Surrogate-model predictions

ML-predicted r²SCAN+rVV10 predicts that MoSi$_2$(001) on top of TiTc(111) has an interfacial work of separation of 5.31 J m⁻².
ML-predicted r²SCAN+rVV10 gives Cr$_3$Si(100) on top of LaMg(100) an interfacial work of separation of 2.88 J m⁻².
ML-predicted r²SCAN+rVV10 gives Cu$_3$Au(111) on top of Pa(101) an interfacial work of separation of 3.43 J m⁻².
ML-predicted r²SCAN+rVV10 predicts that ThTe(110) on top of Ta(100) has an interfacial work of separation of 2.73 J m⁻².
ML-predicted r²SCAN+rVV10 predicts that ScNbO$_4$(110) on top of Ba$_2$ZrS$_4$(001) has an interfacial work of separation of 0.81 J m⁻².
ML-predicted r²SCAN+rVV10 gives ScPt$_3$(111) on top of Ba$_3$P$_2$O$_8$(0001) (remark: this method failed a lab check: work of separation) an interfacial work of separation of 0.92 J m⁻².
ML-predicted r²SCAN+rVV10 gives Fe$_4$N(111) on top of Zr$_2$Ni(110) an interfacial work of separation of 4.57 J m⁻².
ML-predicted r²SCAN+rVV10 predicts that V$_3$Sn(110) on top of Mg(0001) has an interfacial work of separation of 2.6 J m⁻².
ML-predicted r²SCAN+rVV10 gives Cu(100) on top of Zr$_5$Te$_4$(110) an interfacial work of separation of 1.67 J m⁻².
ML-predicted r²SCAN+rVV10 gives Si(111) on top of ZrS$_2$(0001) an interfacial work of separation of 1.35 J m⁻².
ML-predicted r²SCAN+rVV10 predicts that Nb$_4$N$_5$(100) on top of Nb$_3$B$_4$(001) has an interfacial work of separation of 3.12 J m⁻².
ML-predicted r²SCAN+rVV10 gives tetragonal ZrO$_2$(100) on top of Sr$_3$GeO(001) an interfacial work of separation of 1.22 J m⁻².
ML-predicted r²SCAN+rVV10 predicts that ZrB$_{12}$(110) on top of Cu$_6$Sn$_5$(001) has an interfacial work of separation of 2.5 J m⁻².
ML-predicted r²SCAN+rVV10 predicts that Mo(110) on top of ScRh$_3$(110) has an interfacial work of separation of 4.94 J m⁻².
ML-predicted r²SCAN+rVV10 gives Ta$_2$GaC(0001) on top of V$_3$S(101) an interfacial work of separation of 4.29 J m⁻².
ML-predicted r²SCAN+rVV10 predicts that P4/mbm Ta3B2(110) on P6/mmm YCu5(0001) has an interfacial work of separation of 3.96 J m⁻².
ML-predicted r²SCAN+rVV10 predicts that BeS(100) on top of Ba$_2$ZrS$_4$(001) has an interfacial work of separation of 1.31 J m⁻².
ML-predicted r²SCAN+rVV10 gives R-3m Ti5Al2C3(0001) on Pnnm RuAs2(010) (remark: this method failed a lab check: work of separation) an interfacial work of separation of 4.41 J m⁻².
ML-predicted r²SCAN+rVV10 predicts that Ta$_2$N(0001) on top of YIr$_2$(111) has an interfacial work of separation of 4.69 J m⁻².
ML-predicted r²SCAN+rVV10 gives Pt$_2$Si(101) on top of ZrNi$_3$(10$\bar{1}$0) an interfacial work of separation of 3.57 J m⁻².
ML-predicted r²SCAN+rVV10 gives Na$_2$HgO$_2$(001) on top of WSe$_2$(0001) an interfacial work of separation of 0.29 J m⁻².
ML-predicted r²SCAN+rVV10 predicts that Au(100) on top of LaGa$_2$(0001) has an interfacial work of separation of 2.96 J m⁻².
ML-predicted r²SCAN+rVV10 gives Mo$_2$B(001) on top of YMg(100) an interfacial work of separation of 4.01 J m⁻².
ML-predicted r²SCAN+rVV10 predicts that Pnma Pd3B(010) on P-3m1 BaMg2Bi2(0001) (remark: this method failed a lab check: work of separation) has an interfacial work of separation of 2.14 J m⁻².
ML-predicted r²SCAN+rVV10 predicts that Im-3m Fe(110) on Fm-3m Li2S(111) (remark: this method failed a lab check: work of separation) has an interfacial work of separation of 0.67 J m⁻².
ML-predicted r²SCAN+rVV10 predicts that HfTe$_3$(001) on top of Ba$_2$Bi$_2$O$_5$(011) (remark: this method failed a lab check: work of separation) has an interfacial work of separation of 0.4 J m⁻².
ML-predicted r²SCAN+rVV10 predicts that I4/mmm SrO2(001) on P2/c InNbO4(010) has an interfacial work of separation of 0.96 J m⁻².
ML-predicted r²SCAN+rVV10 gives RuAl(110) on MoSi-ended Mo3Si(001) (A15 structure) (remark: this method has passed no lab check, and failed one on pairs that react) an interfacial work of separation of 4.37 J m⁻².
ML-predicted r²SCAN+rVV10 predicts that C2/c LiTa3O8(110) on P2/c InTaO4(010) has an interfacial work of separation of 0.82 J m⁻².
ML-predicted r²SCAN+rVV10 predicts that Ti$_5$Al$_2$C$_3$(0001) on top of Cu$_2$HgSiTe$_4$(103) (remark: this method failed a lab check: work of separation) has an interfacial work of separation of 3.02 J m⁻².
ML-predicted r²SCAN+rVV10 predicts that Cs(110) on top of BaZrO$_3$(100) (remark: this method failed a lab check: work of separation) has an interfacial work of separation of 0.51 J m⁻².
ML-predicted r²SCAN+rVV10 predicts that Ibam Ba2ZnSb2(010) on P42/nmc HfO2(001) has an interfacial work of separation of 0.85 J m⁻².